Q: What does ML-r²SCAN+rVV10 give for C12H24Y2F8GdAg5O21 (R32)?
A: The formation energy is -1.28 eV/atom.

Task: estimate the ML-r2SCAN meta-GGA result for Ta0.63Si0.28Co0.09 metallic glass (remark: a learned potential made the glass).
Answer: formation energy -0.25 eV/atom

Task: estimate the ML-r²SCANh result for LaAsS (Pnma).
Answer: formation energy -1.95 eV/atom

Q: What does ML-HSE06 + SOC give for the MgZnO (Mg fraction 0.1875)/Mg0.375Cd0.25Zn0.375O interface (substrate: ZnO(10−10)) (remark: this method failed a lab check)?
A: The electron barrier from the first layer into the second is -0.33 eV.

Q: What does ML-r2SCAN meta-GGA give for NbCdSr2O6 (P21/c) (remark: without LO-TO splitting)?
A: The highest zone-center phonon frequency is 728 cm-1.

Task: estimate the ML-r²SCAN+U result for MnKCsAs2O6 (P21/c).
Answer: shear modulus 13.7 GPa

Task: estimate the ML-r²SCAN with HSE06 band edges result for a substitutional N impurity at the O site in La2O4 (C2/m) (remark: further charges may be stable).
Answer: transition level above valence band (+1/0) 2.02 eV

Task: estimate the ML-r2SCAN meta-GGA result for NaBi(CO3)2 (C2/c).
Answer: estimated band gap 4.56 eV